According to ML-r2SCAN meta-GGA, Nd2O8PV in Pmmm, orthorhombic (remark: 4f moments left out) has a Weiss temperature of -13 K.
At the ML-r2SCAN+rVV10 level, Fe(110) on Mo2N(001) (anti-anatase structure) (remark: this method failed a lab check) shows a W_adh (upper limit 2 × metal surface energy) of 3.92 J m⁻².
At the ML-r2SCAN+U level, a CFeO3(01-12) slab in R-3c, rhombohedral shows a filled surface-state position with respect to the VB maximum of 0.228 eV.
According to ML-HSE06 hybrid DFT, CoSe3TlZr in P21/m, monoclinic has a predicted E_g^dir (with SOC) of 1.15 eV.